# A fitted model's guesses for materials that may not exist

Compound & Theory & Remark & Result \\
\hline
Se₄₈Te₃₁Ge₂₁ glass & ML-r2SCAN & a learned potential made the glass & static relative permittivity 13.1 \\
W (110)–ML SnSe interface & ML-r2SCAN+rVV10 with HSE06 band edges & this method failed a lab check & n-type SBH 0.74 eV \\
film of In₃Cr on a-ZrO₂ & ML-r2SCAN & a learned potential made the glass & W_sep (unrelaxed) 0.62 J m⁻² \\
Fm-3m LiBr (110) grown on I-42m Cu₂ZnSiTe₄ (110), fit 3 & ML-r2SCAN+rVV10 & this method failed a lab check & W_sep 0.34 J m⁻² \\